These calculated values have been blurred a little, so none is exact

Calculations on the C_O-H_i pair in monoclinic HfO2 with approximate HSE06 yield a fixed-charge binding energy for C_O(0) + H_i(+1) → C_O–H_i(+1) of 1.88 eV.
Calculations on the nearest-neighbour pair of Si occupying one Ga site and a vacant Ga site in wurtzite GaN [P63mc] with approximate HSE06 yield a binding energy of the neutral pair of 2.77 eV.